Rough figures, taken from calculations and perturbed at random

According to approximate HSE06, In substituting for Hf beside substitutional C on the O sublattice in monoclinic HfO2 has a charge-neutral pair binding energy of 3.31 eV.